# Machine-learning estimates for materials that may not exist (not first-principles results)

Q: What does ML-r²SCAN give for triclinic ZnAu2Te2O10 in #2 (at 300 K)?
A: The lattice thermal conductivity κ_pure of isotopically pure material is 8.1 W/(m K).